Compound & Symmetry & Method & Predicted E_gap [eV] \\
\hline
MgIn2TeO6 & R3 & ML-HSE06 & 2.70 \\
Ba2Ca12Mg6Zn3Cu & R3m & ML-HSE06 & 0.00 \\
(PH4)2Rb3Al4TaF22 & P1 & ML-GW (G₀W₀@r2SCAN) & 7.91 \\
CdGa4As4S & R3m & ML-HSE06+D3 & 1.33 \\
Cd4Te3Se & Pmm2 & ML-HSE06 & 1.34 \\
Ta2CrRuO8 & P3m1 & ML-HSE06 & 1.60 \\
Ra2GdPaO6 & Fm-3m & ML-PBE0 & 6.02 \\
SnTi(PO4)2 & C2/m & ML-HSE06 & 3.33 \\